amorphous Hf0.51Al0.49O1.63N0.09 by ML-r²SCAN+rVV10 (remark: a learned potential made the glass) -> modulus of elasticity 158 GPa
ErPdZn4 (space group Cmcm, no. 63) by ML-DFT (r2SCAN) -> intrinsic resistivity at 300 K 25.8 μΩ-cm